# Values estimated by a neural network for materials that may not exist (not first-principles results)

Ir3Ni on amorphous HfO2 with 4.5 O/nm² between them | ML-r2SCAN meta-GGA (remark: a learned potential made the glass) | work of adhesion Wad for rigid separation: 2.09 J m-2
rock-salt terbium monotelluride (100)/rhombohedral neodymium aluminate (10-11) stack | ML-r2SCAN+rVV10 with HSE06 band edges (remark: this method failed a lab check; 4f levels left out) | Schottky barrier height for electrons: 0.93 eV
Pt2Ga3/InAlAs2 (001) metal-semiconductor junction | ML-r2SCAN meta-GGA | energy per unit interface area: 0.77 J m-2
YRh2/AlGaAs2 (110) metal-semiconductor junction | ML-r2SCAN meta-GGA | energy per unit interface area: 0.20 J m-2
W (No. 223), dilute Ag solute | ML-r2SCAN meta-GGA | E_sol relative to the pure solute element: 2.36 eV
Ca6Sm2Pa2Si3O20 (No. 2), Ca_i defect | ML-HSE06 hybrid DFT (remark: further charges may be stable; 4f levels left out) | charge-state transition level (+/0) referenced to the VBM: 4.60 eV
CsTmS2 (No. 166), Mg_Tm defect | ML-r2SCAN+rVV10 with HSE06 band edges (remark: further charges may be stable; 4f levels left out) | charge-state transition level (0/-) referenced to the VBM: 0.58 eV
C4H5N2O3P (P21/c), (010) surface, from the bulk band edges | ML-r2SCAN meta-GGA | ionisation energy: 6.28 eV
GaPSb (93.75% Sb)–AlGaSb (75% Al) heterointerface grown on GaSb(001) | ML-HSE06 + spin-orbit coupling (remark: this method failed a lab check) | conduction band offset ΔEc (positive if lower in GaP0.0625Sb0.9375): 0.51 eV
C15H12O5 (No. 2) | ML-r2SCAN meta-GGA | conduction-band effective mass: 7.3 m_0
K2Sn2BiSe2I7 (No. 156) | ML-r2SCAN+rVV10 | conduction-band effective mass: 0.38 m_0
a-Bi45Sb22Te33 | ML-r2SCAN+rVV10 (remark: a learned potential made the glass) | per-atom formation energy: -0.03 eV per atom